TiCu₅In₂ (I4/mmm); ML-r²SCAN; plasma frequency: 3.65 eV